Machine-learning estimates, not calculations

R-3m PdCoO2(01-12)/P63/mmc Ti(10-10) stack
functional: ML-estimated r2SCAN+rVV10
work of separation per unit area: 4.79 J m⁻²

Fm-3m ZrO2(111)/I4/mmm Bi2O2Te(101) stack
functional: ML-estimated r2SCAN+rVV10
work of separation per unit area: 0.41 J m⁻²

Pbam Y4C5(010)/Fm-3m LaTe(100) stack
functional: ML-estimated r2SCAN+rVV10
work of separation per unit area: 1.7 J m⁻²

Pbcn W2C(111)/R-3m LiPb(10-11) stack
functional: ML-estimated r2SCAN+rVV10
work of separation per unit area: 2.41 J m⁻²